Within ML-r²SCAN, La$_2$Zn in #123 is found to have an average sound velocity of 2.14 km s⁻¹.